Machine-learning estimates, not calculations

Formula  Symmetry  System  Theory  Remark  Result
HfSiO4  -  Ru atom at an interstitial site in charge state 0, zircon-type  ML-estimated HSE06  -  migration barrier 0.95 eV
rutile TiO2  -  K_i interstitial beside substitutional W on the Ti sublattice  estimated HSE06  shallow levels aren't counted  transition level for +1/0 relative to the VBM 3.28 eV
CoSi2  Fm-3m  Fe_Co–V_Co complex, fluorite-type  ML-r2SCAN  -  kinetic barrier to long-range diffusion 2.6 eV
Si2N2O  Cmc21  Te_N-Y_Si complex  estimated HSE06  shallow levels aren't counted  CBM-referenced depth of ε(0/-2) 0.98 eV